Estimates from a network trained on simulations for real and hypothetical materials.

Crystal & Method & Specific interfacial energy [J m⁻²] \\
\hline
Ho/BP(001) & ML-r²SCAN & -1.1 \\
ZrSi on ZnSe(110) & ML-r²SCAN & 0.2 \\
Ru₂B₃/Si(110), with Al segregated at the interface & ML-r²SCAN & 0.7 \\
OsB₂/GaP(110) & ML-r²SCAN & 1.6 \\
Y5Sn3 on Cd2SeTe(001) & ML-r²SCAN & -1.3 \\
ScB₂/CdS(0001̄) & ML-r²SCAN & -0.5 \\
NbS/BeTe(001) & ML-r²SCAN & -0.1 \\
ZrNi on CdSe(10-10) & ML-r²SCAN & -0.3 \\
Ta/ZnSe(001) & ML-r²SCAN & 0.5 \\
Mo₂S₃/ZnO(101̄0) & ML-r²SCAN & 1.0 \\
La on ZnSe(110) & ML-r²SCAN & -4.5 \\
Hf₂Au/CdTe(110) & ML-r²SCAN & 0.6 \\